formula  symmetry  system  theory  valence band maximum below the vacuum level [eV]
(1 1 3) Ce3N4 surface  Amm2, orthorhombic  from the bulk band edges  ML-r2SCAN meta-GGA  3.8
(10-11) Sr2Cl3Br surface  P-3m1, trigonal  from the bulk band edges  ML-r2SCAN meta-GGA  7.5
(0 0 1) Al5Ca2F19 surface  C2/m, monoclinic  from the bulk band edges  ML-HSE06 hybrid DFT  11.3
(0 0 1) Bi2Ba7S6F8 surface  C2/m, monoclinic  from the bulk band edges  ML-HSE06 hybrid DFT  5.0
(1 1 0) Fr2O3 surface  Cmc2_1, orthorhombic  from the bulk band edges  ML-HSE06 hybrid DFT  3.5
(1 0 0) Li2InO4B surface  P2_1/c, monoclinic  from the bulk band edges  ML-HSE06 hybrid DFT  7.4
(1 0 -1) CdSbO2I surface  P2_1/m, monoclinic  from the bulk band edges  ML-HSE06 hybrid DFT  6.1
(0 0 1) MoHgO4 surface  P-1, triclinic  from the bulk band edges  ML-HSE06 hybrid DFT  8.2